Estimated by a model fitted to DFT

| crystal | space group | case | method | remark | result |
|---|---|---|---|---|---|
| monoclinic HfO2 | P21/c | Ca substituting for Hf next to a Mn atom occupying a Hf site | surrogate HSE06 | shallow levels aren't counted | (-2/-3) level measured from the valence band maximum 2.35 eV |
| zinc-blende GaAs | F-43m | complex of P on the As site and a Te atom occupying an As site | ML-estimated HSE06 | - | pair binding energy for a Fermi level at mid-gap 0.01 eV |
| diamond cubic Si | Fd-3m | Ge on the Si sublattice paired with Pd substituting for Si at nearest-neighbour distance | ML-estimated HSE06 | - | binding energy of the -1 complex 0.01 eV |
| 2H-AlN | - | interstitial C next to interstitial N | ML-estimated HSE06 | - | complex binding energy for total charge -3 0.3 eV |
| corundum (Al2O3) | - | As on O's site next to Mo on Al's site | ML-HSE06 | - | pair binding energy (As_O(+1) + Mo_Al(+2) → As_O–Mo_Al(+3)) 0.5 eV |
| beta-Ga2O3 | - | one Be atom in an interstitial position and one F atom in place of a host O atom on neighbouring sites | ML-HSE06 | shallow levels aren't counted | energy of the +3/+1 transition above the valence band top 3.56 eV |
| 4H-SiC | - | O_C-Ru_Si complex | ML-HSE06 | - | binding energy when E_F lies at mid-gap 1.44 eV |
| diamond | - | Fe on C's site next to interstitial H | ML-estimated HSE06 | shallow levels aren't counted | E_C − ε(0/-1) 1.48 eV |